Neural-network predictions for materials that may not exist

Compound & Symmetry & Case & Method & Remark & Result \\
\hline
hexagonal Mg(0001)/orthorhombic AlInN$_2$(100) [wurtzite (11-20)] Schottky contact & - & - & ML-r2SCAN+rVV10 with HSE06 band edges & this method failed a lab check & Schottky barrier Φ$_p$ 1.89 eV \\
orthorhombic BaAg$_6$Ga$_6$ & Immm & - & ML-r2SCAN & - & lowest plasmon excitation energy 10.9 eV \\
tetragonal PaNi$_4$B$_4$RuC$_2$ & P4/nmm & - & ML-r2SCAN & - & ε″ (interband, 2 eV) 23.0 \\
trigonal K$_3$Au$_3$As$_2$ & P$\bar{3}$ & temp. 300 K & ML-r2SCAN & - & ω at 50% κ$_{ph}$ accumulation 20.4 cm-1 \\
tetragonal Sc$_4$IrAg$_3$ & P4/mmm & - & ML-r2SCAN & - & ε″ (interband, 1.5 eV) 8.4 \\
TiIr$_3$/Si(111), with Pt segregation & - & - & ML-r2SCAN with HSE06 band edges & this method failed a lab check & Schottky barrier Φ$_p$ 0.41 eV \\
tetragonal Ti$_3$Nb$_3$PN$_9$ & P4mm & - & ML-PBEsol & - & ρ$_{calc}$ 5.56 g/cm³ \\
monoclinic K$_3$AlSc$_2$S$_6$ & C2/m & - & ML-r2SCAN+rVV10 & - & atomisation energy per atom 4.63 eV/atom \\